Output of a DFT surrogate (not first-principles results)

[ML-r²SCAN] Co3Lu gate on ZrO2 (remark: a learned potential made the glass; this method failed a lab check): WF_eff = 3.75 eV
[ML-r²SCAN] Ta3Mo gate on HfO2, with 7 O/nm² at the interface (remark: a learned potential made the glass; this method failed a lab check): WF_eff = 4.01 eV
[ML-r²SCAN] RuIr on amorphous SiO2 (remark: a learned potential made the glass; this method failed a lab check): WF_eff = 4.57 eV
[ML-r²SCAN] Hf3W gate on HfSiO4 (remark: a learned potential made the glass; this method failed a lab check): WF_eff = 3.91 eV
[ML-r²SCAN] Pd3Ti gate on Al2O3, with 4.5 O/nm² at the interface (remark: a learned potential made the glass; this method failed a lab check): WF_eff = 5.22 eV
[ML-r²SCAN] crystalline Ni3WN4 gate on Al2O3, with 2 O/nm² at the interface (remark: a learned potential made the glass; this method failed a lab check): WF_eff = 4.62 eV
[ML-r²SCAN] largely disordered CdPt on amorphous Al2O3 with 2 O/nm² between them (remark: a learned potential made the glass; this method failed a lab check): WF_eff = 5.24 eV
[ML-r²SCAN] Ta3Ag on amorphous Al2O3 (remark: a learned potential made the glass; this method failed a lab check): WF_eff = 3.88 eV
[ML-r²SCAN] OsRh on amorphous ZrO2 (remark: a learned potential made the glass; this method failed a lab check): WF_eff = 4.64 eV
[ML-r²SCAN] WCr on amorphous Al2O3 (remark: a learned potential made the glass; this method failed a lab check): WF_eff = 4.06 eV
[ML-r²SCAN] crystalline TaZr gate on Al2O3 (remark: a learned potential made the glass; this method failed a lab check): WF_eff = 3.72 eV
[ML-r²SCAN] BeTa on amorphous HfO2 (remark: a learned potential made the glass; this method failed a lab check): WF_eff = 3.68 eV
[ML-r²SCAN] crystalline Ta3MnC4 gate on ZrO2, with 2 O/nm² at the interface (remark: a learned potential made the glass; this method failed a lab check): WF_eff = 4.56 eV
[ML-r²SCAN] Ti3Sr gate on Al2O3 (remark: a learned potential made the glass; this method failed a lab check): WF_eff = 3.22 eV
[ML-r²SCAN] crystalline MoWSn2 gate on HfO2 (remark: a learned potential made the glass; this method failed a lab check): WF_eff = 4.30 eV
[ML-r²SCAN] Bi3Ba gate on ZrO2 (remark: a learned potential made the glass; this method failed a lab check): WF_eff = 3.70 eV